BaRhPb [C2/m, monoclinic] by ML-r2SCAN+rVV10 -> states at the Fermi level 0.474 per eV per atom
Ba2Au4SiSb3 [P-4m2, tetragonal] by ML-r2SCAN+rVV10 -> interband ε2 (1 eV) 21.8
Mn2(CO3)3 [P1] by ML-r2SCAN+U -> distance to the next valence band of its spin 0.252 eV
P3S4 [Pnma] by ML-r2SCAN+rVV10 -> cohesive energy 3.42 eV/atom
amorphous Zr80Ni20 oxide by ML-r2SCAN+rVV10 (remark: a learned potential made the glass) -> mean bond length 2.126 Å
CoCa5O12 [P1, triclinic] by ML-r2SCAN+U shifted to the HSE06 gap -> predicted onset above band gap 0.065 eV
Ag5As3Se2O19 [P2_1/c, monoclinic] by ML-r2SCAN -> refractive index 2.13
cobalt(0001) [P6_3/mmc] with a CoPt(001) [P4/mmm] overlayer by ML-r2SCAN+rVV10 -> contact potential -0.31 eV